Rough figures, taken from calculations and perturbed at random

## monoclinic hafnium oxide, pair made of a C-on-O substitution and an O vacancy defect (C$_{\mathrm{O}}$–Vac$_{\mathrm{O}}$)
approximate HSE06 results
binding energy (positive if they attract) (C_O(-2) + v_O(0) → C_O–v_O(-2)): 0.6 eV

## 4H-silicon carbide (P6$_3$mc), C interstitial (C$_{\mathrm{i}}$)
approximate HSE06 results
transition level above valence band (0/-1): 2.27 eV

## diamond cubic Si (Fd-3m), Au on Si's site next to Bi on Si's site
approximate HSE06 results
remark: at or just beyond a band edge in HSE06
transition level above valence band (-1/-2): 1.19 eV

## α-alumina, pair made of a C-on-Al substitution and a Mg-on-Al substitution (C$_{\mathrm{Al}}$–Mg$_{\mathrm{Al}}$)
approximate HSE06 results
remark: C_Al–Mg_Al(-5) has rearranged away from the named sites; the host may rearrange around C_Al–Mg_Al(-5); some electrons of C_Al–Mg_Al(-5) may be the host's own; C_Al–Mg_Al(-5) may not be converged; C_Al–Mg_Al(-6) can rearrange into a lower defect; C_Al–Mg_Al(-6) has rearranged away from the named sites; the host may rearrange around C_Al–Mg_Al(-6); some electrons of C_Al–Mg_Al(-6) may be the host's own; C_Al–Mg_Al(-6) may not be converged
transition level below conduction band (-5/-6): 0.3 eV

## HZO (Pc), pair made of a Sr-on-Hf substitution and a Sr-on-Hf substitution (Sr$_{\mathrm{Hf}}$–Sr$_{\mathrm{Hf}}$), an ordered alloy
approximate HSE06 results
remark: the host may rearrange around Sr_Hf–Sr_Hf(+1); a lower state of Sr_Hf–Sr_Hf(+1) may be missing; the host may rearrange around Sr_Hf(+1)
binding energy (positive if they attract) (Sr_Hf(0) + Sr_Hf(+1) → Sr_Hf–Sr_Hf(+1)): 0.46 eV

## IGZO (P2/m), pair made of a Li-on-Zn substitution and interstitial F (Li$_{\mathrm{Zn}}$–F$_{\mathrm{i}}$), an ordered alloy
approximate HSE06 results
remark: Li_Zn–F_i can rearrange into a lower defect; F_i can rearrange into a lower defect
binding energy (positive if they attract) (Li_Zn(-1) + F_i(-1) → Li_Zn–F_i(-2)): -0.31 eV

## wurtzite GaN (P63mc), Fe on Ga's site next to a vacancy of Ga
approximate HSE06 results
transition level above valence band (+1/0): 1.26 eV

## monoclinic zirconia (P2$_1$/c), pair made of a C-on-O substitution and a Sr-on-Zr substitution (C$_{\mathrm{O}}$–Sr$_{\mathrm{Zr}}$)
approximate HSE06 results
binding energy (positive if they attract) (C_O(-2) + Sr_Zr(-2) → C_O–Sr_Zr(-4)): -1.24 eV

## w-aluminum nitride, pair made of a Ca-on-Al substitution and a Ca-on-Al substitution (Ca$_{\mathrm{Al}}$–Ca$_{\mathrm{Al}}$)
approximate HSE06 results
binding energy (positive if they attract) (Ca_Al(0) + Ca_Al(0) → Ca_Al–Ca_Al(0)): 0.27 eV

## alpha-quartz silica, pair made of a N-on-O substitution and a Sn-on-Si substitution (N$_{\mathrm{O}}$–Sn$_{\mathrm{Si}}$)
approximate HSE06 results
remark: the host may rearrange around N_O–Sn_Si(+2)
binding energy (positive if they attract) (N_O(+1) + Sn_Si(0) + h⁺ → N_O–Sn_Si(+2)): 1.21 eV

## C (Fd-3m), Ge on C's site next to interstitial H
approximate HSE06 results
remark: Ge_C–H_i(0) is lower with its parts further apart
transition level above valence band (0/-1): 3.8 eV